Output of a DFT surrogate for known or invented materials (not calculations)

amorphous In59Zn36Co5 oxide was studied in ML-r²SCAN+rVV10 (remark: a learned potential made the glass), where its formation energy per atom equals -1.71 eV atom⁻¹.
Within ML-r²SCAN+rVV10, amorphous Al60Ti30Li6Y4 oxide (remark: a learned potential made the glass) is found to have a formation energy per atom of -3.25 eV atom⁻¹.